Estimated by a model fitted to DFT

| compound | theory | work of separation [J/m²] |
|---|---|---|
| Fm-3m Ag(111) on Pm-3m YZn(100) | ML-estimated r²SCAN+rVV10 | 2.39 |
| HoHg(111)/WC(10-10) interface | ML-estimated r²SCAN+rVV10 | 3.21 |